Machine-learning estimates, not calculations

According to ML-estimated r²SCAN, diffusion of interstitial C in β-silicon nitride (charge state +2) has a migration barrier of 0.97 eV.
At the ML-estimated r²SCAN level, diffusion of interstitial Mo in anatase titanium dioxide (charge state +6) shows a migration barrier of 2.22 eV.
According to estimated HSE, diffusion of interstitial Zr in θ-alumina (charge state 0) has a migration barrier of 0.84 eV.
According to ML-HSE, diffusion of interstitial As in 3C-silicon carbide (charge state -1) has a migration barrier of 1.8 eV.
According to ML-predicted r²SCAN, vacancy-assisted diffusion of substitutional In on Hf sites in polar orthorhombic hafnium oxide (charge state -5) has a migration barrier of 2.36 eV.
According to surrogate HSE, diffusion of interstitial F in bulk 2H-tungsten disulfide (charge state +1) has a migration barrier of 1.39 eV.
According to ML-estimated r²SCAN, vacancy-assisted diffusion of substitutional Se on N sites in wurtzite aluminum nitride (charge state +2) has a migration barrier of 4.89 eV.
At the ML-HSE level, Sc migration by the interstitial mechanism in ZrO2 in P21/c (monoclinic, charge +1) shows a migration barrier of 2.36 eV.
According to estimated r²SCAN, diffusion of interstitial Br in rhombohedral lithium tantalate (charge state +3) has a migration barrier of 1.78 eV.
At the ML-estimated r²SCAN level, diffusion of interstitial vanadium in zircon-type hafnium silicate (charge state +3) shows a migration barrier of 0.79 eV.
At the estimated r²SCAN level, vacancy-assisted diffusion of substitutional Ag on Ge sites in diamond-cubic germanium (charge state -1) shows a migration barrier of 1.26 eV.
At the ML-predicted r²SCAN level, vacancy-assisted diffusion of substitutional Mg on Si sites in diamond-cubic silicon (charge state -4) shows a migration barrier of 1.99 eV.
At the ML-HSE level, diffusion of interstitial Si in zinc-blende cadmium telluride (charge state +2) shows a migration barrier of 0.75 eV.
According to ML-predicted r²SCAN, Pd migration by the interstitial mechanism in Sc2O3 in Ia-3 (bixbyite, charge 0) has a migration barrier of 0.97 eV.
At the ML-estimated r²SCAN level, vacancy-assisted diffusion of substitutional Si on O sites in wurtzite zinc oxide (charge state 0) shows a migration barrier of 2.07 eV.
According to surrogate HSE, diffusion of interstitial P in cuprite cuprous oxide (charge state -1) has a migration barrier of 0.79 eV.
At the surrogate r²SCAN level, diffusion of interstitial La in zinc-blende boron arsenide (charge state +3) shows a migration barrier of 2.72 eV.
According to ML-r²SCAN, diffusion of interstitial N in hcp cobalt has a migration barrier of 1.23 eV.
At the estimated r²SCAN level, As migration by the vacancy mechanism in SnO in P4/nmm (tetragonal, on O's site, paired with a vacancy of O, charge -1) shows a migration barrier of 2.2 eV.
At the ML-predicted r²SCAN level, diffusion of interstitial W in zinc-blende gallium arsenide (charge state +2) shows a migration barrier of 1.37 eV.
According to ML-r²SCAN, Fe migration by the vacancy mechanism in YOF in R-3m (rhombohedral, on Y's site, paired with a vacancy of Y, charge -3) has a migration barrier of 2.75 eV.
According to ML-r²SCAN, diffusion of interstitial P in zinc-blende ZnTe (charge state -1) has a migration barrier of 0.67 eV.
At the estimated r²SCAN level, diffusion of interstitial W in zinc-blende indium phosphide (charge state +2) shows a migration barrier of 1.31 eV.
According to surrogate r²SCAN, vacancy-assisted diffusion of substitutional Ag on In sites in bixbyite indium oxide (charge state -5) has a migration barrier of 1.98 eV.
At the ML-estimated r²SCAN level, diffusion of interstitial Cu in ordered zinc-blende SiGe (charge state -1) shows a migration barrier of 0.61 eV.
At the ML-estimated HSE level, diffusion of interstitial Cr in wurtzite beryllium oxide (charge state +1) shows a migration barrier of 1.46 eV.
According to ML-r²SCAN, vacancy-assisted diffusion of substitutional Hf on Ru sites in hcp ruthenium has a migration barrier of 2.51 eV.
At the estimated r²SCAN level, diffusion of interstitial Ge in garnet YAG (charge state +2) shows a migration barrier of 0.99 eV.
According to ML-estimated r²SCAN, Pd migration by the interstitial mechanism in CaF2 in Fm-3m (fluorite-type, charge +2) has a migration barrier of 2.09 eV.
At the ML-estimated HSE level, diffusion of interstitial Cr in ordered ferroelectric HZO (charge state 0) shows a migration barrier of 1.89 eV.
At the ML-predicted r²SCAN level, vacancy-assisted diffusion of substitutional P on O sites in rock-salt magnesium oxide (charge state 0) shows a migration barrier of 4.05 eV.
At the ML-predicted r²SCAN level, vacancy-assisted diffusion of substitutional Ge on Ni sites in orthorhombic nickel monosilicide shows a migration barrier of 2.33 eV.